Estimates from a network trained on simulations (not simulated directly)

[ML-DFT (r2SCAN)] Y4La3Si2 (100) (space group P4mm): work function φ = 2.86 eV